rhombohedral LiSr4SiS4 (R-3m, rhombohedral) by ML-r2SCAN -> mean lattice thermal conductivity with one isotope of each element at 300 K by the Boltzmann equation in r2SCAN 4.1 W/(m K)
Tb3CuSiSe7 (P63), Ni on Tb's site by ML-DD-RSH-CAM (remark: further charges may be stable; 4f levels left out) -> transition level above valence band (0/-1) 0.20 eV
Al4SeS5 (Pmmn), (011) surface by ML-r2SCAN+rVV10 -> ionization potential 6.60 eV
cubic NbO (100) on a cubic Cs2ZrCl6 (100) substrate by ML-r2SCAN+rVV10 (remark: this method failed a lab check) -> work of separation 0.35 J/m²